These calculated values have been blurred a little, so none is exact

At the approximate HSE06 level, Al_int^+3 in ZnTe (F-43m) (zinc-blende) (remark: In r2SCAN a form with the displaced host atom further from the guest, or the host further rearranged, lies up to 0.5 eV below the lowest compact form) shows a migration barrier (in all three dimensions) of 0.92 eV.
According to approximate HSE06, a Sr atom occupying a Hf site paired with a H atom at an interstitial site in monoclinic HfO2 (remark: the host may rearrange around Sr_Hf–H_i(+1); the host may rearrange around Sr_Hf(0)) has a fixed-charge binding energy (q = +1) of 0.3 eV.
At the approximate HSE06 level, B on Si's site next to Ga on Si's site in 4H-SiC (P63mc) shows a transition level above valence band (0/-1) of -0.16 eV.
According to approximate HSE06, the C_Si-O_i pair in β-Si3N4 (remark: C_Si–O_i(0) can rearrange into a lower defect; C_Si–O_i can rearrange into a lower defect) has a 0/-2 level relative to the VBM of 2.87 eV.
At the approximate HSE06 level, the Zr_Ga substitutional defect adjacent to a single Zr atom replacing Ga in monoclinic Ga2O3 shows a binding energy (Fermi level at the host's own trapped hole's level) of -0.3 eV.
According to approximate HSE06, a phosphorus atom occupying a germanium site beside carbon on the silicon site in zinc-blende SiGe (F-43m) (an ordered alloy) (remark: C_Si–P_Ge(0) can rearrange into a lower defect; C_Si(0) can rearrange into a lower defect) has a fixed-charge binding energy (q = 0) of -0.11 eV.
According to approximate r2SCAN, vacancy-mediated Cr_Ti (V_Ti partner) in TiC (Fm-3m) (rock-salt) (remark: The search reached its limit of time before it had tried every likely hop, so a lower path is likelier than usual; The C atoms round a vacancy of Ti can bond to each other in many ways, of which a search meets only some) has a migration barrier (in all three dimensions) of 7.29 eV.
At the approximate HSE06 level, the first-neighbour pair formed by a single Cu atom replacing Zn and N at a site normally held by O in wurtzite ZnO shows a ε(+2/0) − E_V of 0.7 eV.
At the approximate HSE06 level, N substituting for Ge next to N in place of one Ge atom in Ge-I shows a binding energy (Fermi level at the conduction band's bottom) of 1.52 eV.
According to approximate HSE06, substitutional P on the N site paired with the N vacancy at nearest-neighbour distance in wurtzite GaN has a binding energy associated with P_N(0) + v_N(+1) → P_N–v_N(+1) of 0.42 eV.
At the approximate HSE06 level, the Si-on-B substitution directly beside the Si-on-B substitution in cubic BN shows a binding energy of the pair in charge state +1 of 0.83 eV.
At the approximate HSE06 level, the nearest-neighbour configuration of N at a site normally held by O and a single Ga atom replacing Al in θ-Al2O3 shows a 0/-1 ionization level above the VBM of 2.92 eV.
According to approximate r2SCAN, C atom at an interstitial site in charge state +4 in orthorhombic YF3 has a migration barrier (along [0 1 0]) of 1.89 eV.
According to approximate HSE06, Zr on Sc's site next to a vacancy of O in bixbyite Sc2O3 has a -1/-2 level, VBM-referenced of 5.96 eV.
According to approximate HSE06, Ge on Si's site next to Sb on Si's site in silicon has a binding energy (positive if they attract) (Ge_Si(0) + Sb_Si(+1) → Ge_Si–Sb_Si(+1)) of 0.35 eV.
According to approximate HSE06, La interstitial carrying total charge +3 in YOF (R-3m) (rhombohedral) (remark: In r2SCAN the search met a form with two or more host atoms on other elements' sites, 3.7 eV under the path's top) has a migration barrier (within the (0 0 1) plane) of 3.84 eV.
At the approximate HSE06 level, the P_Se-Ta_W pair in 2H-WSe2 (P63/mmc) shows a binding energy for all-neutral constituents of 0.69 eV.
According to approximate r2SCAN, Au in interstitial configuration, q = -1 in rock-salt MgO has a migration barrier (in all three dimensions) of 1 eV.
At the approximate HSE06 level, Al on Zn's site next to Al on Zn's site in InGaZnO4 (P2/m) (an ordered alloy) shows a binding energy (positive if they attract) (Al_Zn(+1) + Al_Zn(+1) → Al_Zn–Al_Zn(+2)) of -0.57 eV.
At the approximate HSE06 level, the V_Ca defect adjacent to a vacant F site in fluorite CaF2 shows a fixed-charge binding energy (q = -2) of 0.05 eV.
According to approximate HSE06, a complex of chlorine substituting for sulfur and a V_Zn vacancy in zinc-blende ZnS (F-43m) has a binding energy (positive if they attract) (Cl_S(+1) + v_Zn(-2) → Cl_S–v_Zn(-1)) of 1.63 eV.
According to approximate HSE06, a missing La atom beside a Sr_La substitution in rhombohedral LaAlO3 (R-3c) has a transition level for -3/-4 relative to the VBM of 0.06 eV.
According to approximate HSE06, an Y atom occupying a Ge site paired with a V_O vacancy in quartz-type GeO2 (remark: a lower state of Y_Ge–v_O(+2) may be missing; Y_Ge can rearrange into a lower defect) has an energy lowering upon pairing, Y_Ge(0) + v_O(+2) → Y_Ge–v_O(+2) of 1.87 eV.
At the approximate HSE06 level, an extra Li atom between lattice sites and Cu on the Ga sublattice on neighbouring sites in cubic GaAs shows a stabilization energy of the pair in Cu_Ga(-1) + Li_i(+1) → Cu_Ga–Li_i(0) of 0.59 eV.